In Ba2Ni(SeH)6, ML-estimated ion-clamped dielectric constant is 4.32.

Key facts about RuS2O6 [P21/c]
• ML-estimated high-frequency dielectric constant: 3.76

The ML-estimated high-frequency relative permittivity of K2Cr2S7 is usually quoted as 5.6.

The ML-estimated dielectric constant ε_∞ of Ca$_{1.8}$Sr$_{0.2}$MgMoO$_6$ is 3.94.